Every entry in this file is a machine-learned estimate of what the listed functional would return, not a calculated or measured result. Some random noise has been added.

Evaluating the interfacial dopant segregation energy for a substitutional N atom at an interface site in the Sb/Ge(001) stack (remark: an idealized interface) with ML-predicted r2SCAN gives -1.20 eV.
For Te occupying one Si site placed at the ScCo-on-SiGe(001) interface (remark: an idealized interface), ML-predicted r2SCAN gives the bulk-to-interface transfer energy (dopant energy at the best interface site minus that in the semiconductor) as about -2.9 eV.
If you need the interface segregation energy (lowest-energy interface site minus semiconductor bulk site) for In on a host lattice site at the ZrRh3/Si(001) interface (remark: an idealized interface), ML-predicted r2SCAN gives about -1.52 eV.
The entry for EuSi2 on Si(001) with Mg on the Si sublattice at the interface (remark: an idealized interface) records the ML-predicted r2SCAN segregation energy (dopant energy at the best interface site minus that inside the semiconductor) as -2.9 eV.
For Ga occupying one Si site at the plane of contact between Rh2Si and Si(111) (remark: an idealized interface), the bulk-to-interface segregation energy at the ML-predicted r2SCAN level of theory is -1.2 eV.
In ML-predicted r2SCAN, the interface segregation energy (lowest-energy interface site minus semiconductor bulk site) associated with one Zr atom in an interstitial position sitting between the Nb (bcc) film and the Ge(001) surface (remark: an idealized interface) is -2.73 eV.
With ML-predicted r2SCAN, the best-site segregation energy for a substitutional As atom located at the Si(110)/TaB (relaxed from COD 2310099) boundary (remark: an idealized interface) is -0.8 eV.
Question: For the YGe/Si(001) heterointerface hosting the As-on-Si substitution (remark: an idealized interface), what is the minimum segregation energy (interface minus semiconductor interior, at the most favourable site) in ML-predicted r2SCAN? Answer: -0.97 eV.
Density functional theory with ML-predicted r2SCAN puts the dopant segregation energy (positive if the dopant prefers the semiconductor interior to every interface site) for substitutional Be on the Ge site at the interface between Nb and Ge(111) (remark: an idealized interface) at -0.9 eV.
The dopant segregation energy (positive if the dopant prefers the semiconductor interior to every interface site) that ML-predicted r2SCAN assigns to the P_Si substitutional defect sitting between the TiGe2 film and the SiGe(001) surface (remark: an idealized interface) is -1.1 eV.
